Neither calculated nor measured, every value below is a machine-learned model's estimate of what the named method would find. Some random noise has been added.

For Ag on the Ge sublattice adjacent to Se substituting for Ge in Ge (Fd-3m), the neutral-state binding energy at the ML-HSE06 level of theory is 2.01 eV.
For a complex of one H atom in an interstitial position and Bi on a host lattice site at nearest-neighbour separation in Ge (remark: all defects neutral), the binding energy expected from ML-HSE06 is 0.3 eV.
This section concerns an extra W atom between lattice sites at the interface between amorphous Zr0.9Y0.1O1.95 and Si(001) (remark: an idealized interface; a learned potential made the glass), whose interfacial dopant segregation energy in ML-r2SCAN is 0.7 eV.
In the case of a single Zr interstitial paired with W substituting for Si at nearest-neighbour distance in silicon, the binding energy (neutral pair relative to its separate neutral parts, positive if bound) from ML-HSE06 is 2.42 eV.
When Li on a host lattice site with the Cr_i defect as its nearest neighbour in diamond is treated with ML-HSE06, the pair stabilization energy (energy saved by combining two neutral defects into a neutral complex) is 8.50 eV.
When interstitial Mo as a nearest neighbour of Ag at a site normally held by Zn in ZnTe is treated with ML-HSE06, the binding energy (neutral pair relative to its separate neutral parts, positive if bound) is about 2.1 eV.
With ML-r2SCAN, the impurity-modified work of separation for the Ti(0001)/rock salt-type HfC(001) junction incorporating a sheet density of 2.8e14 C atoms per cm² (remark: not checked against measurements) is about 3.0 J/m2.
The ML-r2SCAN prediction for the segregation energy (negative when the best interface site is more stable than a site inside the semiconductor) of a single C atom replacing Si at the plane of contact between RhBi and Si(001) (remark: an idealized interface) is -0.60 eV.
The short answer is that the ML-HSE06 pair dissociation energy (energy needed to split the neutral pair into isolated neutral defects) for an extra S atom between lattice sites adjacent to interstitial Nb in rutile TiO2 is 2.0 eV.
What does ML-r2SCAN give for the minimum segregation energy (interface minus semiconductor interior, at the most favourable site) of an extra Mo atom between lattice sites at the interface that Ge(110) forms with Ni2In (remark: an idealized interface)? -2.62 eV.
The neutral-pair binding energy obtained with ML-HSE06 for an interstitial Pt atom and O at a site normally held by F side by side in CaF2 is about 6.82 eV.
Q: What is the ML-r2SCAN+rVV10 relaxed film-substrate work of separation for TiAl(101) on MnP-type NiGe(111) with 9.8e14 P atoms per square centimetre trapped beneath the film (remark: this method has passed no lab check, and failed one on pairs that react)? A: about 1.33 J/m².
We consider substitutional Bi on the Ge site at an interface site in the ScPt3/Ge(001) stack (remark: an idealized interface), for which the ML-r2SCAN interfacial dopant segregation energy is -0.74 eV.
Applied to an extra Cl atom between lattice sites and the Na-on-In substitution side by side in In2O3, ML-HSE06 gives the complex binding energy (sum of the two neutral formation energies minus that of the neutral pair) as 2.6 eV.
With the ML-r2SCAN+rVV10 functional, the relaxed separation work for the Ir(111)/rhombohedral MoB2-type MoB2(10-14) boundary decorated with H at 0.42 monolayer coverage (remark: this method has passed no lab check, and failed one on pairs that react) works out to 2.81 J/m2.
For the interstitial-to-cluster binding energy for germanium containing interstitial Ru attached to a cluster of one N substituted next to a vacancy (remark: all defects neutral), the ML-HSE06 value is 3.8 eV.
Result for an interface between Ti5Sn3 and Si(001) containing one Na atom in an interstitial position (remark: an idealized interface), ML-r2SCAN level, segregation energy (dopant energy at the best interface site minus that inside the semiconductor): about -1.0 eV.
Result for substitutional Sb on the O site and Br occupying one O site side by side in anatase TiO2, ML-HSE06 level, binding energy (separated minus paired, all defects neutral): about 2.3 eV.
